* LuO [P-62m]: ML-DFT (r2SCAN) mean linear thermal expansion at 300 K 8.2 ppm/K
* PbSiO4 [P3121]: ML-DFT (r2SCAN) mean linear thermal expansion at 300 K 10.2 ppm/K
* tetragonal Sr2GeO4 [I4/mmm]: ML-r2SCAN, quasi-harmonic to first order mean linear thermal expansion at 300 K by r2SCAN 10.5 10⁻⁶/K
* orthorhombic BaYAlO4 [P212121]: ML-DFT (r2SCAN) mean linear thermal expansion at 300 K 9.6 ppm/K
* Sc2SiO5 [P21/c]: ML-r2SCAN, quasi-harmonic to first order mean linear thermal expansion at 300 K by r2SCAN 6.0 10⁻⁶/K
* Hf3Ta2C5 [R-3m]: ML-DFT (r2SCAN) mean linear thermal expansion at 300 K 5.8 ppm/K
* tetragonal Fe2Ir [P42/mnm]: ML-r2SCAN, quasi-harmonic to first order mean linear thermal expansion at 300 K by r2SCAN 8.4 10⁻⁶/K
* rhombohedral CuGeSbTe [R3m]: ML-r2SCAN+rVV10, quasi-harmonic to first order mean linear thermal expansion at 300 K by r2SCAN 7.7 10⁻⁶/K
* tetragonal ZrFe4B4 [P42/nmc]: ML-DFT (r2SCAN) mean linear thermal expansion at 300 K 6.8 ppm/K
* tetragonal ZnPt5As [P4/mmm]: ML-DFT (r2SCAN) mean linear thermal expansion at 300 K 10.4 ppm/K
* SrLa2O4 [Pnma]: ML-DFT (r2SCAN) mean linear thermal expansion at 300 K 13.2 ppm/K
* monoclinic Al3AsTe3 [Cm]: ML-r2SCAN+rVV10 mean linear thermal expansion at 300 K 7.2 ppm/K
* Tb8CuAgRu3Rh3 [Pm]: ML-r2SCAN, quasi-harmonic to first order mean linear thermal expansion at 300 K by r2SCAN 9.9 10⁻⁶/K
* MnUO4 [Pbcn]: ML-DFT (r2SCAN) mean linear thermal expansion at 300 K 7.4 ppm/K
* GeCo3 [P63/mmc]: ML-r2SCAN, quasi-harmonic to first order mean linear thermal expansion at 300 K by r2SCAN 15.4 10⁻⁶/K
* rhombohedral CoBO3 [R-3c]: ML-r2SCAN, quasi-harmonic to first order mean linear thermal expansion at 300 K by r2SCAN 5.0 10⁻⁶/K